Calculated results with some random noise added

Within approximate HSE06, substitutional titanium on the hafnium sublattice in polar orthorhombic HfO2 is found to have a transition level above valence band (+1/0) of 0.38 eV.